Formula & Functional & Remark & Predicted Tauc gap [eV] \\
\hline
amorphous 56Al$_{2}$O$_{3}$·44Bi$_{2}$O$_{3}$ & ML-r²SCAN with HSE06's shift & a learned potential made the glass; this method failed a lab check & 3.7 \\
amorphous Ga$_{18}$As$_{11}$Te$_{46}$S$_{25}$ & ML-r²SCAN with HSE06's shift & a learned potential made the glass; this method failed a lab check & 0.8 \\
amorphous Si$_{0.87}$Al$_{0.13}$O$_{0.528}$N$_{0.938}$ & ML-r²SCAN with HSE06's shift & a learned potential made the glass; this method failed a lab check & 5.0 \\
amorphous Hf$_{0.45}$Si$_{0.29}$B$_{0.17}$Al$_{0.09}$O$_{0.84}$N$_{0.687}$ & ML-r²SCAN with HSE06's shift & a learned potential made the glass; this method failed a lab check & 3.9 \\